# Predictions of a model fitted to DFT for materials that may not exist

Within ML-HSE, BaBi2Se4 [Cmcm, orthorhombic] is found to have a predicted band gap of 1.08 eV.

Within ML-r2SCAN+rVV10 with HSE06 band edges, Fd-3m ZnCr2O4(100) on Pnma LaInO3(001), fit 2 is found to have a valence offset (film less substrate) of 0.63 eV.